Machine-learning estimates, not calculations

Task: estimate the surrogate HSE06 result for the W-Sn pair (W(La)–Sn(La)) in hexagonal La₂O₃.
Answer: E_bind (Sn(La)• + W(La)•• -> (Sn(La)–W(La))•••, isolated defects minus complex) 0.3 eV

Task: estimate the ML-predicted HSE06 result for the Ni-P pair (Niᵢ–P(N)) in GaN.
Answer: E_bind (P(N)× + Niᵢ× -> (P(N)–Niᵢ)×, isolated defects minus complex) 0.26 eV

Task: estimate the surrogate HSE06 result for the P-Bi pair (P(C)–Bi(C)) in 4H-SiC (space group P6₃mc, hexagonal).
Answer: E_bind (Bi(C)• + P(C)• -> (Bi(C)–P(C))••, isolated defects minus complex) -0.51 eV

Q: What does estimated HSE06 give for the Mn-Lu pair (Mn(Hf)–Lu(Hf)) in ferroelectric orthorhombic HfO₂?
A: The E_bind (Lu(Hf)′ + Mn(Hf)• -> (Lu(Hf)–Mn(Hf))×, isolated defects minus complex) is 0.29 eV.